Machine-learning estimates for possibly hypothetical materials (not simulated directly).

nickel gallium germanide (Ni3Ga4Ge4) in C222 by ML-DFT (r2SCAN) => ρ(300 K) 24.4 μΩ·cm
BaSr3MgCo intermetallic in P-3m1, (0001) face by an ML model of the study of adsorption in HSE06+D4 (starting from r²SCAN's structures) => adsorption energy of hydrogen from HSE06 with the D4 dispersion correction -0.73 eV
(GeO2)0.78(Nb2O5)0.189(Bi2O3)0.03 glass by ML-r²SCAN with HSE06's shift (remark: a learned potential made the glass; this method failed a lab check) => estimated optical band gap E_g from the Tauc plot 4.66 eV
BaMgSiO4 in P6_3, copper at an interstitial site, under the most favorable growth conditions for the defect by ML-r²SCAN with HSE06 band edges (remark: further charges may be stable) => defect formation energy E^f for a mid-gap Fermi level 1.70 eV
strontium tantalum oxide (Sr4Ta3O10) in I4/mmm by ML-DFT (r2SCAN) (remark: without LO-TO splitting) => highest Γ-point phonon frequency 685 cm⁻¹
MgYGa2 intermetallic in P4/mmm, (100) face by ML-DFT-PBEsol => surface energy per unit area 1.19 J/m^2
barium cadmium tungsten oxide (Ba2CdWO6) in Fm-3m by ML-DFT (r2SCAN) => high-frequency relative permittivity 4.47
barium calcium lanthanum oxide (Ba3Ca9La2O5) in Pm-3m by ML-DFT-PBEsol => ρ(300 K) 45.5 μΩ·cm
amorphous Zr69Pt31 oxide by ML-DFT (r2SCAN) (remark: a learned potential made the glass) => total dielectric constant (electronic + ionic) 20.7
VSbTi2 in P4/mmm by ML-DFT (r2SCAN) => ΔE_f -0.35 eV atom⁻¹
Si16As11Se73 glass by ML-r²SCAN+D3 (remark: a learned potential made the glass) => estimated electronic gap not counting tail states 1.91 eV
P213 CoSi(100) on F-43m ZnTe(100) by ML-r²SCAN+rVV10 (remark: this method failed a lab check) => work of separation (WoS) 1.29 J/m^2